I-42d CdSnAs2(110) on Fd-3m La2Hf2O7(110) was studied in ML-r²SCAN+rVV10 with HSE06 band edges, where its band offset VBM(CdSnAs₂) − VBM(La₂Hf₂O₇) equals 2.7 eV.
Li₂S(111)/WS₂(0001) was studied in ML-r²SCAN+rVV10 with HSE06 band edges, where its band offset VBM(Li₂S) − VBM(WS₂) equals 0.1 eV.